Compound & Symmetry & Method & Effective mass of a hole (m*$_{h}$) [m_0] \\
\hline
Li$_{3}$CdSbO$_{5}$ & P$\bar{3}$m1 & ML-DFT-r2SCAN & 2.60 \\